Machine-learning estimates, not calculations

When a complex of Re at a site normally held by Cd and I at a site normally held by Te at nearest-neighbour separation in zinc-blende CdTe [F-43m] is calculated with surrogate HSE06, the binding energy (positive if they attract) (I_Te(+1) + Re_Cd(+1) → I_Te–Re_Cd(+2)) is -0.2 eV.

We ran surrogate HSE06 on Al on Hf's site next to Fe on Hf's site in monoclinic HfO2 and found that its equilibrium binding energy at the conduction band's bottom is -0.18 eV.